ML estimates for real and hypothetical materials

When a neutral missing tungsten atom (VW) in tetragonal Ti₂W₂Mn (I4/mmm) (W-rich) is calculated with ML-r²SCAN, the formation enthalpy is 2.8 eV. When a neutral O vacancy in ZnFe3Ta4O14 (Pmna) (O-rich) is calculated with ML-HSE06, the formation enthalpy is 5.2 eV. We ran ML-r2SCAN+rVV10 on a neutral S vacancy in Ca2Sc3Sn2Se4S4 (P4/mmm) (S-rich) and found that its formation enthalpy is 3.7 eV. When a neutral missing tellurium atom (VTe) in tetragonal SrTe₃ (P4̄2₁m) (Te-rich) is calculated with ML-r²SCAN, the formation enthalpy is 0.8 eV.